Approximate values from a learned model for possibly hypothetical materials

Calculations on Tb2RhAl3 in Pm with ML-r²SCAN yield a reflectance (450 nm) of 49.3 %.

Calculations on As1 Ge3 Mn2 Sb6 Zn3 in R-3m with ML-r²SCAN yield a reflectance (450 nm) of 54.4 %.

Calculations on Ga3 Sn1 Zn9 in C2/m with ML-r²SCAN yield a reflectance (450 nm) of 83.2 %.

Calculations on Mn2 P1 Pd2 in P-3m1 with ML-r²SCAN yield a reflectance (450 nm) of 45.3 %.

With ML-r²SCAN, we obtain for La3Ni3Si7 in Amm2 a reflectance (450 nm) of 49.5 %.

Calculations on As2 Ga1 La2 in P-6m2 with ML-r²SCAN yield a reflectance (450 nm) of 39.4 %.

Calculations on Fe2Au2Sn in P4/mbm with ML-r²SCAN yield a reflectance (450 nm) of 59.4 %.

With ML-r²SCAN, we obtain for ZnPd8Pt3Au4 in P4/mmm a reflectance (450 nm) of 59.7 %.

With ML-r2SCAN+rVV10, we obtain for Sr3Cu4Te4 in Immm a reflectance (450 nm) of 35.6 %.

Calculations on MgSr3Pt12 in P4/mmm with ML-r²SCAN yield a reflectance (450 nm) of 55.7 %.

Calculations on CuCo2O4 spinel with ML-r2SCAN+U yield a reflectance (450 nm) of 24.8 %.

With ML-r²SCAN, we obtain for Cr1 Fe5 Ge4 Ta2 in Cmmm a reflectance (450 nm) of 50.1 %.